Learned estimates of DFT results for possibly hypothetical materials (not simulated directly):

When a gallium dopant on an arsenic site in Ba2Ca3As4 [P21/c, monoclinic] is calculated with ML-HSE06 (remark: further charges may be stable), the (1+/0) defect level above the top of the valence band is 0.26 eV.